{"formula": "orthorhombic Y-Sn compound Y₃Sn", "sg": "Immm", "xc": "ML-r²SCAN", "interband ε2 at 1.5 eV": 18.3}
{"formula": "BaVS3", "sg": "P63/mmc", "xc": "ML-r²SCAN", "inverse volume compressibility [GPa]": 49}
{"formula": "triclinic LiTiVC₁₄S₄", "sg": "P1", "xc": "ML-r2SCAN+rVV10", "density of states at the Fermi level [per eV per atom]": 0.093}
{"formula": "cubic LaIn₄Ge₃RhF", "sg": "Fm3̄m", "xc": "ML-r²SCAN", "color coordinate L*": 79.1}
{"formula": "Ca₃Al₂Ge₃O₁₂ garnet", "xc": "ML-r²SCAN", "vibrational Helmholtz free energy at 298 K [meV/atom]": 58}
{"formula": "monoclinic Ge₇Te₃S₂O₂₄", "sg": "P2₁/m", "xc": "ML-r2SCANh", "magnetic moment [μ_B/atom]": 0.000}
{"formula": "tetragonal Zn₄FeP₄S₃", "sg": "I4̄2m", "xc": "ML-r2SCAN + SOC", "coefficient α of the SOC-induced valence-band spin splitting [eV Å]": 0.0726}
{"formula": "Sr2MnScO6", "sg": "Fm-3m", "xc": "ML-r2SCAN+U", "spin polarization at the Fermi level [%]": -96}
{"formula": "cubic neodymium zinc selenide (Nd₂ZnSe₄)", "sg": "Fd3̄m", "xc": "ML-HSE06", "remark": "4f levels left out", "predicted min. direct gap [eV]": 0.87}
{"formula": "monoclinic Na-Co-Rh compound NaCo₅Rh₈", "sg": "C2/m", "xc": "ML-revTPSS", "energy of the lowest non-ferromagnetic order relative to the ferromagnetic state [meV per magnetic atom]": 0}
{"formula": "Rb4SrI6", "sg": "R-3c", "xc": "ML-r2SCAN and r2SCAN+rVV10", "phonon contribution to the static permittivity": 2.73}
{"formula": "rhombohedral V₃Cu₃AsO₁₃", "sg": "R3̄", "xc": "ML-r2SCAN+U and HSE06", "highest longitudinal-optic (LO) polar mode frequency [cm^-1]": 978}
{"formula": "RbY2CuS4", "sg": "Cmcm", "xc": "ML-r2SCAN+rVV10", "maximum phonon frequency [cm^-1]": 345}
{"formula": "rhombohedral Ca-Ni-Al compound CaNi₆Al₈", "sg": "R3̄", "xc": "ML-r²SCAN", "elastic stiffness C44 [GPa]": 77.0}
{"formula": "tetragonal La-Hf-Pt compound LaHfPt₆", "sg": "P4/mmm", "xc": "ML-r²SCAN", "density of states at the Fermi level [per eV per atom]": 0.312}
{"formula": "MnGa4Co3CuRh3", "sg": "P2/m", "xc": "ML-r²SCAN", "elastic stiffness C11 [GPa]": 306}